Estimates for ideal, clean interfaces

Crystal & Functional & Remark & Work of separation [J/m²] \\
\hline
Pm-3m Pd3Sn(100) on Fm-3m TaC(100) & ML-predicted r2SCAN+rVV10 & - & 2.9 \\
R-3m PdCoO2(01-12) on P63/mmc Ru2B3(10-10) & ML-predicted r2SCAN+rVV10 & - & 3.2 \\
film of IrGe(101) on Sn(100) & ML-predicted r2SCAN+rVV10 & - & 1.9 \\
film of Ag(100) on ferroelectric orthorhombic ZrO$_{2}$(100) & ML-predicted r2SCAN+rVV10 & this method failed a lab check: work of separation & 0.7 \\
film of NiSb(10-10) on BaS(100) & ML-predicted r2SCAN+rVV10 & this method failed a lab check: work of separation & 0.4 \\
film of β-W(111) on Nb$_{3}$Au(111) & ML-predicted r2SCAN+rVV10 & - & 6.1 \\
film of Sc$_{2}$C(10-10) on hexagonal La(0001) & ML-predicted r2SCAN+rVV10 & - & 2.1 \\
film of Au(111) on rutile-structured ZnF$_{2}$(110) & ML-predicted r2SCAN+rVV10 & this method failed a lab check: a work of adhesion's change between two substrates & 0.5 \\
P63/mmc CuScO2(10-10) on Cmcm BaPdS2(110) & ML-predicted r2SCAN+rVV10 & - & 0.5 \\
film of Ag$_{2}$F(10-10) on HgCdO$_{2}$(11-1) & ML-predicted r2SCAN+rVV10 & this method failed a lab check: work of separation & 1 \\
film of WC(10-10) on PbZrO$_{3}$(011) & ML-predicted r2SCAN+rVV10 & this method failed a lab check: work of separation & 1.2 \\
Cmcm Hf3AlN(001) on Cmcm Al2TiO5(010) & ML-predicted r2SCAN+rVV10 & this method failed a lab check: work of separation & 2 \\
P63/mmc PdTe(0001) on I4/mmm In(101) & ML-predicted r2SCAN+rVV10 & - & 1.9 \\
P4/mmm CoPt(001) on I4/mcm Nb5Ge3(110) & ML-predicted r2SCAN+rVV10 & - & 5 \\
film of CuAu$_{3}$(100) on SrHfO$_{3}$(101) & ML-predicted r2SCAN+rVV10 & this method failed a lab check: work of separation & 1.4 \\
Fd-3m YNi2(100) on I4/mcm Mo5Si3(100) & ML-predicted r2SCAN+rVV10 & - & 4.1 \\
film of Bi(0001) on SrAgP(10-12) & ML-predicted r2SCAN+rVV10 & this method failed a lab check: work of separation & 0.6 \\
film of LaPt$_{2}$(100) on LaS(100) & ML-predicted r2SCAN+rVV10 & - & 1.7 \\
film of V$_{3}$Sn(110) on Os(0001) & ML-predicted r2SCAN+rVV10 & - & 5.9 \\
film of InBi(001) on Lu$_{2}$Si$_{2}$O$_{7}$(010) & ML-predicted r2SCAN+rVV10 & this method failed a lab check: work of separation & 0.5 \\
film of NiAl(110) on ThRh$_{3}$(110) & ML-predicted r2SCAN+rVV10 & - & 4.3 \\
film of TbMg(100) on HfRu(100) & ML-predicted r2SCAN+rVV10 & - & 3.8 \\
film of Ti$_{3}$AlN(100) on BaBr$_{2}$(001) & ML-predicted r2SCAN+rVV10 & this method failed a lab check: work of separation & 0.7 \\
film of TmTl(110) on PrAlO$_{3}$(11-20) & ML-predicted r2SCAN+rVV10 & this method failed a lab check: work of separation & 2.2 \\
Al3Sc(111) on PbWO4(101) (scheelite structure) & ML-predicted r2SCAN+rVV10 & this method failed a lab check: a work of adhesion's change between two substrates & 0.7 \\
film of BaSrTi$_{2}$O$_{6}$(110) [perovskite (100)] on AlInP$_{2}$(112) [zincblende (110)] & ML-predicted r2SCAN+rVV10 & - & 1 \\
film of Ti$_{2}$AlC(0001) on Cd(10-10) & ML-predicted r2SCAN+rVV10 & - & 3.3 \\
film of Mo$_{3}$Te$_{4}$(10-11) on Zr$_{2}$InN(0001) & ML-predicted r2SCAN+rVV10 & - & 2.2 \\
film of Os(0001) on FeSi-structured RhSi(001) & ML-predicted r2SCAN+rVV10 & this method has passed no lab check, and failed one on pairs that react & 4.1 \\
film of Ir(100) on CuRhO$_{2}$(10-14) & ML-predicted r2SCAN+rVV10 & this method failed a lab check: work of separation & 3 \\
Au(111) on TiO2(001) (anatase structure) & ML-predicted r2SCAN+rVV10 & this method failed a lab check: a work of adhesion's change between two substrates & 0.6 \\
film of SrBi$_{2}$Ta$_{2}$O$_{9}$(100) on SrZnF$_{4}$(001) & ML-predicted r2SCAN+rVV10 & - & 1.5 \\